| crystal | theory | remark | barrier height ΦBn [eV] |
|---|---|---|---|
| P-6m2 WN(0001)/P-3m1 CaZn2P2(0001) interface | ML-r2SCAN+rVV10 with HSE06 band edges | this method failed a lab check | 0.49 |
| I4/mcm Zr2Ni(110)/P-62m SrP(10-10) interface | ML-r2SCAN+rVV10 with HSE06 band edges | this method failed a lab check | 0.21 |
| P42/mnm IrO2(110)/C2/m GaTe(20-1) interface | ML-r2SCAN+rVV10 with HSE06 band edges | this method failed a lab check | 1.39 |
| P42/mnm RuO2(110) on Fd-3m La2Zr2O7(110) | ML-r2SCAN+rVV10 with HSE06 band edges | this method failed a lab check | 3.45 |
| P-3m1 TiTe2(0001)/R-3 Zn2SiO4(11-20) interface | ML-r2SCAN+rVV10 with HSE06 band edges | this method failed a lab check | 1.51 |
| P63/mcm Zr5Al3C(10-10)/Fm-3m SrS(100) interface | ML-r2SCAN+rVV10 with HSE06 band edges | this method failed a lab check | 0.47 |
| P63/mmc Mg(0001)/P3121 BaZnO2(0001) interface | ML-r2SCAN+rVV10 with HSE06 band edges | this method failed a lab check | 0.52 |
| P21/m HfTe3(001)/P31c Si3N4(10-10) interface | ML-r2SCAN+rVV10 with HSE06 band edges | this method failed a lab check | 4.87 |
| Fm-3m Ir(100)/C2/m Sc2Si2O7(110) interface | ML-r2SCAN+rVV10 with HSE06 band edges | this method failed a lab check | 2.31 |
| P63/mmc Ti2AlN(0001)/C2/c V2Se9(110) interface | ML-r2SCAN+rVV10 with HSE06 band edges | this method failed a lab check | 0.77 |
| Im-3m W(100)/P63/mmc Zr2N2S(0001) interface | ML-r2SCAN+rVV10 with HSE06 band edges | this method failed a lab check | -0.08 |
| Fm-3m Pt(110)/I-42d MgGeAs2(100) interface | ML-r2SCAN+rVV10 with HSE06 band edges | this method failed a lab check | 0.94 |
| P-6m2 WN(10-10)/Fddd Ag2SO4(001) interface | ML-r2SCAN+rVV10 with HSE06 band edges | this method failed a lab check | 1.30 |
| Fm-3m TiN(100) on P42/nmc HfO2(100), fit 2 | ML-r2SCAN+rVV10 with HSE06 band edges | this method failed a lab check | 1.90 |
| Fd-3m PrPt2(100)/P-4m2 AlInP2(100) [zincblende (110)] interface | ML-r2SCAN+rVV10 with HSE06 band edges | this method failed a lab check; 4f levels left out | 1.08 |
| Fd-3m LuIr2(100)/Fm-3m Li2Te(110) interface, coincidence cell 3 | ML-r2SCAN+rVV10 with HSE06 band edges | this method failed a lab check | 1.26 |
| Fm-3m Au(111)/R-3m RbErO2(10-14) interface | ML-r2SCAN+rVV10 with HSE06 band edges | this method failed a lab check; 4f levels left out | 3.28 |
| P6/mmm SrPd5(0001)/Pnma Bi2S3(100) interface | ML-r2SCAN+rVV10 with HSE06 band edges | this method failed a lab check | 0.10 |
| Fm-3m Pt(100)/Pnnm In4Se3(010) interface | ML-r2SCAN+rVV10 with HSE06 band edges | this method failed a lab check | 0.18 |
| Pm-3n W(100) on Cmc21 Ca3Ti2O7(100) | ML-r2SCAN+rVV10 with HSE06 band edges | this method failed a lab check | 0.25 |
| P63/mmc Zn(0001) on P63/mmc SrAgP(10-10) | ML-r2SCAN+rVV10 with HSE06 band edges | this method failed a lab check | 0.96 |
| P-6m2 LiPd(10-11) on C2/m Al2O3(100), fit 2 | ML-r2SCAN+rVV10 with HSE06 band edges | this method failed a lab check | 1.77 |
| P4/mmm MnIr(112)/P-1 HfZrO4(101) [baddeleyite (-101)] interface | ML-r2SCAN+rVV10 with HSE06 band edges | this method failed a lab check | 1.91 |
| P63mc Ru7B3(10-10)/P3121 GeO2(10-11) interface | ML-r2SCAN+rVV10 with HSE06 band edges | this method failed a lab check | 1.06 |
| Pm-3m Ba3SnO(100)/Fm-3m NaCl(100) interface | ML-r2SCAN+rVV10 with HSE06 band edges | this method failed a lab check | 1.14 |
| P6/mmm YGa2(10-11) on F-43m GaP(110) | ML-r2SCAN+rVV10 with HSE06 band edges | this method failed a lab check | 1.16 |
| Pm-3m TmIn3(111) on R-3m AgScO2(0001) | ML-r2SCAN+rVV10 with HSE06 band edges | this method failed a lab check; 4f levels left out | 2.02 |
| I4/mmm VNi3(001) on I-42d SiO2(110) | ML-r2SCAN+rVV10 with HSE06 band edges | this method failed a lab check | 3.05 |
| Fm-3m Co2FeAl(100)/Cmce CdB2Te6(001) interface | ML-r2SCAN+rVV10 with HSE06 band edges | this method failed a lab check | 0.67 |
| P63/mmc Ti3AlC2(0001)/R-3m MgCN2(11-20) interface | ML-r2SCAN+rVV10 with HSE06 band edges | this method failed a lab check | 1.38 |
| Fddd TiSi2(111)/I-42d AgGaS2(101) interface | ML-r2SCAN+rVV10 with HSE06 band edges | this method failed a lab check | 0.86 |
| Cmc21 MoP2(010)/R3m InSe(0001) interface | ML-r2SCAN+rVV10 with HSE06 band edges | this method failed a lab check | 0.20 |